Properties predicted by machine learning for materials that may not exist.

Calculations on Sc3CoC4/ZnS (001) with ML-r2SCAN with HSE06 band edges (remark: this method failed a lab check) yield a Φ_Bn of 0.77 eV. Calculations on Ta5Si3/In2AsP (001) with ML-r2SCAN with HSE06 band edges (remark: this method failed a lab check) yield a Φ_Bn of 0.00 eV. Calculations on Pd3Pb/InAlP2 (110) with ML-r2SCAN with HSE06 band edges (remark: this method failed a lab check) yield a Φ_Bn of 1.19 eV. Calculations on NbB2/ZnO (000-1) with ML-r2SCAN with HSE06 band edges (remark: this method failed a lab check) yield a Φ_Bn of 0.05 eV. With ML-r2SCAN with HSE06 band edges, we obtain for Sc3CoC4/GaAs (001) (remark: this method failed a lab check) a Φ_Bn of 0.38 eV. With ML-r2SCAN with HSE06 band edges, we obtain for ReSi on InGaP2(001) (remark: this method failed a lab check) a Φ_Bn of 0.87 eV. With ML-r2SCAN with HSE06 band edges, we obtain for PdCu/AlGaN2 (10-10) (remark: this method failed a lab check) a Φ_Bn of 2.31 eV. With ML-r2SCAN with HSE06 band edges, we obtain for Y2Au/CdS (0001) (remark: this method failed a lab check) a Φ_Bn of -0.37 eV. Calculations on SrVO3/CdTe (001) with ML-r2SCAN with HSE06 band edges (remark: this method failed a lab check) yield a Φ_Bn of 0.39 eV. With ML-r2SCAN with HSE06 band edges, we obtain for TaPd3/β-Ga2O3 (001) (remark: this method failed a lab check) a Φ_Bn of 0.40 eV. Calculations on CaSn3/4H-SiC (000-1) with ML-r2SCAN with HSE06 band edges (remark: this method failed a lab check) yield a Φ_Bn of 2.55 eV. Calculations on CaAg/diamond (001) with ML-r2SCAN with HSE06 band edges (remark: this method failed a lab check) yield a Φ_Bn of 4.37 eV. Calculations on ScP/GaP (110) with ML-r2SCAN with HSE06 band edges (remark: this method failed a lab check) yield a Φ_Bn of 1.26 eV. Calculations on MoB on AlSb(001) with ML-r2SCAN with HSE06 band edges (remark: this method failed a lab check) yield a Φ_Bn of 0.99 eV. Calculations on Ta2AlC on diamond(001) with ML-r2SCAN with HSE06 band edges (remark: this method failed a lab check) yield a Φ_Bn of 3.91 eV. Calculations on TaMoN/β-Ga2O3 (-201) with ML-r2SCAN with HSE06 band edges (remark: this method failed a lab check) yield a Φ_Bn of -0.12 eV.